Machine-learning estimates, not calculations

Calculations on a vacancy of Hf next to interstitial N in monoclinic HfO2 (P21/c) with estimated HSE06 (remark: shallow levels aren't counted) yield a transition level above valence band (+1/-1) of 1.95 eV.
Calculations on a pair made of substitutional beryllium on the zirconium site and substitutional carbon on the oxygen site (BeZr–CO) in m-zirconium(IV) oxide with ML-estimated HSE06 (remark: shallow levels aren't counted) yield a transition level above valence band (+2/0) of 3.57 eV.
Calculations on a pair made of substitutional silver on the aluminum site and substitutional molybdenum on the aluminum site (AgAl–MoAl) in α-aluminum(III) oxide (R-3c, No. 167) with surrogate HSE06 (remark: shallow levels aren't counted) yield a transition level above valence band (-1/-2) of 5.29 eV.